These calculated values have been blurred a little, so none is exact.

The E_v(film) - E_v(substrate) for I4/mcm TlInSe2(100) on Amm2 La4O4Se3(100), according to approximate r2SCAN+rVV10 with HSE06 band edges, is 0.2 eV.
Applied to I4/mmm La2O2Te(101) on Pnma SrH2(100), approximate r2SCAN+rVV10 with HSE06 band edges gives the E_v(film) - E_v(substrate) as 0.9 eV.
We report the approximate r2SCAN+rVV10 with HSE06 band edges E_v(film) - E_v(substrate) for a scandium oxide (110) [Ia-3]/rubidium fluoride (100) [Fm-3m] stack as about 3.0 eV.
For a LuNiSb(110) [F-43m]/lanthanum aluminate (110) [Pm-3m] stack, we find the approximate r2SCAN+rVV10 with HSE06 band edges E_v(film) - E_v(substrate) to be about 4.4 eV.
Estimated E_v(film) - E_v(substrate) for a molybdenum trioxide (100) [Pnma]/AgLaOS(103) [P4/nmm] stack (approximate r2SCAN+rVV10 with HSE06 band edges): -2.8 eV.
In this work, the E_v(film) - E_v(substrate) for an YCuO₂(10-10) [P6₃/mmc]/bismuth oxyselenide (101) [I4/mmm] stack at the approximate r2SCAN+rVV10 with HSE06 band edges level is about -0.25 eV.
The approximate r2SCAN+rVV10 with HSE06 band edges prediction for the E_v(film) - E_v(substrate) of I-42m Zr3GeO8(101) on R-3m Ba3V2O8(01-12) is about 0.71 eV.
In approximate r2SCAN+rVV10 with HSE06 band edges, the E_v(film) - E_v(substrate) associated with P3221 SiO2(10-10) on R-3c Cr2O3(01-12) is -1.42 eV.
The approximate r2SCAN+rVV10 with HSE06 band edges value of the E_v(film) - E_v(substrate) for a silicon disulfide (010) [Ibam]/zinc silicon arsenide (100) [I-42d] stack is -2.00 eV.
With the approximate r2SCAN+rVV10 with HSE06 band edges functional, the E_v(film) - E_v(substrate) for a potassium tetrachloroplatinate (111) [P4/mmm]/ScAlN₂(010) [Pmc2₁] [wurtzite (10-10)] stack works out to about -1.5 eV.
Approximate r2SCAN+rVV10 with HSE06 band edges puts the E_v(film) - E_v(substrate) for a TaVO₅(101) [Pnma]/germanium dioxide (100) [P4₂/mnm] stack at -0.92 eV.
For a system consisting of Pmn21 Cu2ZnSiS4(110) on Fm-3m SnTe(100), the approximate r2SCAN+rVV10 with HSE06 band edges E_v(film) - E_v(substrate) is about -1.14 eV.
For reference, the approximate r2SCAN+rVV10 with HSE06 band edges E_v(film) - E_v(substrate) for a zirconia(110) [P2₁/c]/lithium niobate (11-20) [R3c] stack is about 0.28 eV.
For a lanthanum disilicate (001) [P2₁/c]/RbDyO₂(10-11) [R-3m] stack (remark: 4f levels left out), approximate r2SCAN+rVV10 with HSE06 band edges gives the E_v(film) - E_v(substrate) as about -1.29 eV.
This section concerns a MgMoN₂(10-10) [P6₃/mmc]/InGaN₂(100) [Pmc2₁] [wurtzite (11-20)] stack, whose E_v(film) - E_v(substrate) in approximate r2SCAN+rVV10 with HSE06 band edges is 1.21 eV.
